# Estimates from a network trained on simulations

Q: What does ML-HSE06 give for B28H22Cl4N2Pt (P-1, #2)?
A: The predicted E_g (with SOC) is 3.09 eV.